According to ML-r²SCAN, Na₄TeO₅ (space group P2/m, monoclinic) (remark: without LO-TO splitting) has a highest-frequency Γ mode without LO–TO splitting of 687 1/cm.